Approximate values: calculated results with some random noise added.

When the Ba0.5Pb0.5Hf0.5Ge0.5O3/SrZrO3 heterojunction on a (001) SrZrO3 substrate (remark: this method failed a lab check: barrier for electrons) is treated with approximate dielectric-dependent hybrid with spin–orbit coupling, the CBM of the second layer relative to the first layer is about 0.53 eV.
For R-3m Sb(0001) covered by P6/mmm MgB2(10-11), we find the approximate r²SCAN+rVV10 W_sep to be 1.09 J/m^2.
For P hopping between interstitial positions in rutile tin dioxide (No. 136, charge state +5) (remark: r2SCAN's barrier changed by +0.60 eV from the smaller supercell to the larger, so it may not be converged in the cell's size), the approximate r²SCAN migration energy barrier along the [0 0 1] direction is 1.86 eV.
Our approximate HSE06 with spin–orbit coupling estimate of the ΔΦ_Bn for sample 1 of the contact of amorphous Pt0.50Si0.50 on silicon with Si replaced by In at plane 4, site 1 (4 Si neighbours) is about -0.02 eV.
